Estimated by a model fitted to DFT

{"compound": "HfO2", "space_group": "Pca21", "system": "As on Hf's site next to Ta on Hf's site", "method": "ML-estimated HSE06", "remark": "shallow levels aren't counted", "transition level (2+/0) above E_v [eV]": 3.25}
{"compound": "monoclinic zirconium dioxide", "space_group": "P2₁/c, monoclinic", "system": "tungsten replacing zirconium paired with nickel in an interstitial position", "method": "ML-HSE06", "remark": "shallow levels aren't counted", "double acceptor level (1-/2-) above E_v [eV]": 4.88}
{"compound": "diamond cubic silicon", "system": "aluminum substitutional paired with a lithium substitutional", "method": "ML-estimated HSE06", "remark": "shallow levels aren't counted", "acceptor level (0/1-) above E_v [eV]": 0.54}
{"compound": "CaF2", "space_group": "Fm-3m", "system": "Hf migration by the interstitial mechanism, fluorite-type, charge +4", "method": "ML-predicted r2SCAN", "migration barrier [eV]": 2.89}
{"compound": "wurtzite AlN", "space_group": "P63mc", "system": "interstitial Al next to interstitial Fe", "method": "estimated HSE06", "remark": "shallow levels aren't counted", "triple donor level (3+/2+) above E_v [eV]": 2.95}
{"compound": "α-aluminum oxide", "system": "gallium replacing aluminum paired with rhenium replacing aluminum", "method": "estimated HSE06", "binding energy E_b (Ga_Al (q = -2) + Re_Al (q = -1) ⇌ (Ga_Al–Re_Al) (q = -3), positive if bound) [eV]": 0.14}
{"compound": "4H-silicon carbide", "system": "arsenic replacing carbon paired with a carbon vacancy", "method": "ML-HSE06", "binding energy E_b (As_C (q = +1) + V_C (q = -1) ⇌ (As_C–V_C) (q = 0), positive if bound) [eV]": 1.66}
{"compound": "2H-MoS2", "space_group": "P63/mmc", "system": "interstitial Cu next to interstitial Li", "method": "ML-HSE06", "binding energy E_b (E_F at midgap, positive if bound) [eV]": -0.26}